Estimated by a model fitted to DFT

Cmmm CdUO4(010) on Pm-3m RbCaF3(100)
functional: ML-estimated r2SCAN+rVV10
interfacial work of separation: 0.59 J m-2